Learned estimates of DFT results for materials that may not exist (not calculations).

- YBiV₂S₈ (#119): ML-r2SCAN meta-GGA largest shear thickness coupling k2 0.7 %
- MnGa2OS3 (P1): ML-r2SCAN and HSE06 largest shear thickness coupling k2 2.5 %
- CuTe₂SnO₆ (#38): ML-r2SCAN meta-GGA largest shear thickness coupling k2 11.5 %
- ordered Cd₀.₂Mg₀.₈S₀.₈Se₀.₂ (#44): ML-r2SCAN+rVV10 and r2SCAN largest shear thickness coupling k2 5.1 %
- Se2S (C2): ML-r2SCAN+rVV10 and r2SCAN largest shear thickness coupling k2 28.5 %
- K₃SNF₄ (#146): ML-r2SCAN meta-GGA largest shear thickness coupling k2 4.6 %
- BeTe₂ (#92): ML-r2SCAN meta-GGA largest shear thickness coupling k2 0.2 %
- BaMn2O(SiO4)2 (C2): ML-r2SCAN+U and HSE06 largest shear thickness coupling k2 2.4 %
- MnScInF6 (P312): ML-r2SCAN+U and HSE06 largest shear thickness coupling k2 4.2 %
- Mg₂GaSbO₆ (#146): ML-r2SCAN meta-GGA largest shear thickness coupling k2 2.0 %
- ordered W₀.₂₅Mo₀.₇₅SeO (#156): ML-r2SCAN+rVV10 and r2SCAN largest shear thickness coupling k2 0.1 %
- Tb₅Ga₃O₁₂ (#24): ML-r2SCAN meta-GGA largest shear thickness coupling k2 0.3 %
- Fe₃Gd₇O₁₃Cl (#219): ML-r2SCAN+U and HSE06 largest shear thickness coupling k2 1.2 %
- hexagonal YInO₃ (#185): ML-r2SCAN meta-GGA largest shear thickness coupling k2 0.0 %
- ordered Cd₀.₅Zn₀.₅Se (#115): ML-r2SCAN meta-GGA largest shear thickness coupling k2 1.0 %
- CaYNiF7 (Pmn21): ML-r2SCAN+U+rVV10 and HSE06 largest shear thickness coupling k2 0.4 %